Estimates, from a fitted model

# ML-estimated shear modulus [GPa]; ML-estimated characteristic Debye temperature [K]
Mn0.976Mg0.001Al0.011Ca0.003CO3 is 48.0 530
Er2O13Si3Zr2 is 80 560
CaNd2O7Sm2 is 65 400
FeGd2O4 is 55 370
CdSb2Si is 24.8 220
NiO8P2Zn2 is 41.2 460
MgAlF5 is 57 620
Al0.8Co1.58Te4.74W0.88 (No. 221) is 22.7 190
GeHo3Pt2 is 45.4 240
TbPd4Ir is 67 290
Pd2Te is 26.7 200
Gd1.6Nd0.4SrAl2O7 is 107 560
CdCo4Ni is 59 350
Ba2GeO6Ti is 86 480
Tm2SiRh3 is 65 310
Ba3P2 is 16.7 190
HoMnOSb is 34.0 240
CsF9MgMo is 13.3 230
CSi4 is 91 750
BTiV is 134 710
AlOTa2 is 96 320
In6Al2Sb8P3Ga3 is 28.2 250
As9Cu2Ga3Sb2Sr10 is 30.5 260
CsCaMn2F9 is 20.3 290